Neural-network predictions for materials that may not exist (not simulated directly)

compound  functional  remark  static dielectric constant ε0
amorphous silicon germanium strontium oxide (Ge/(Si+Ge+Sr) = 0.31, Sr/(Si+Ge+Sr) = 0.28)  ML-r2SCAN  a learned potential made the glass  7.7
amorphous Zr59Hf30Si7Al4 oxynitride with 34% N  ML-r2SCAN  a learned potential made the glass  24.3
amorphous lanthanum aluminum zirconium oxide (Al/(La+Al+Zr) = 0.37, Zr/(La+Al+Zr) = 0.08)  ML-r2SCAN  a learned potential made the glass  19.5
amorphous Sn59W35Si6 oxide  ML-r2SCAN  a learned potential made the glass  12.2
a-Se-Te-Si-S (23 at.% Te, 10 at.% Si and 5 at.% S, balance Se)  ML-r2SCAN  a learned potential made the glass  12.9
amorphous Y62Ni30Ta8 oxide  ML-r2SCAN  a learned potential made the glass  18.5
amorphous Ti79Zr21 oxide  ML-r2SCAN  a learned potential made the glass  30.2
amorphous Si92Mo8 oxide  ML-r2SCAN  a learned potential made the glass  4.11